Machine-learning estimates, not calculations

Q: What does surrogate HSE06 give for an extra Be atom between lattice sites paired with Nb substituting for Hf at nearest-neighbour distance in baddeleyite-type HfO2?
A: The binding energy of the complex formed via Nb_Hf(-1) + Be_i(-2) → Nb_Hf–Be_i(-3) is 0.14 eV.

Q: What does ML-predicted HSE06 give for the Ba-on-Zr substitution in the first coordination shell of a single F interstitial in monoclinic ZrO2?
A: The binding energy of the complex formed via Ba_Zr(0) + F_i(0) → Ba_Zr–F_i(0) is 1.53 eV.

Task: estimate the ML-estimated HSE06 result for the +2 state of O_Si bound to a nearest-neighbour Si vacancy in SiC (F-43m) (3C).
Answer: diffusion barrier 7.81 eV

Q: What does surrogate r2SCAN give for diffusing Ta interstitials [+2] in Ga2O3 (β-phase)?
A: The rate-limiting migration barrier is 1.11 eV.